Machine-learning estimates, not calculations

One La atom in place of a host Ga atom in the first coordination shell of interstitial N in wurtzite GaN was studied in surrogate HSE06, where its binding energy for E_F pinned at the conduction band's bottom equals 0.38 eV.